Estimated by a model fitted to DFT

With estimated HSE06, we obtain for interstitial F next to interstitial N in monoclinic HfO2 (remark: shallow levels aren't counted) a -2/-4 level, VBM-referenced of 3.9 eV.